Estimated by a model fitted to DFT

Formula  Case  Theory  Remark  E(+1/0) − E_VBM [eV]
4H-SiC  nearest-neighbor pair of an extra, interstitial Cr atom and P on the Si site  ML-predicted HSE06  shallow levels aren't counted  2.48